Within ML-r²SCAN with HSE06 band edges, 6H-SiC (0001) covered by VP (remark: this method failed a lab check) is found to have a Schottky barrier height for electrons of 0.75 eV.

InAlAs₂ (110) covered by TiPt₈ was studied in ML-r²SCAN with HSE06 band edges (remark: this method failed a lab check), where its Schottky barrier height for electrons equals 0.55 eV.